Estimates, from a fitted model

For each compound: ML-estimated electrical resistivity [μΩ-cm]; ML-estimated formation enthalpy [eV atom⁻¹]; ML-estimated thermal conductivity λ [W/(m K)]; ML-estimated atomic volume Ω [Å³/atom]; ML-estimated θ_D [K]
Ta$_2$CSe, 86 -0.76 18.4 15.21 271
TmB5Co, 35.5 -0.57 30.2 9.32 691
Er$_4$MgCaSi$_5$Co$_2$, 81 -0.72 5.2 19.12 354
CeGeY, 209 -0.79 2.52 27.4 247
PrPtAl3, 37.1 -0.90 23.0 19.22 337
GeCo$_{0.625}$Rh$_{0.625}$ [P2$_1$3, #198], 152 -0.36 2.96 13.47 363
CsOs2N6, 123 0.17 11.7 15.81 271
Zr5Ge3B, 69 -0.96 15.7 17.74 425